These calculated values have been blurred a little, so none is exact

Q: What does approximate HSE06 give for Ge-site La with an adjacent Ge vacancy [-5] in GeO2 (rutile)?
A: The rate-limiting migration barrier (along [0 0 1]) is 2.74 eV.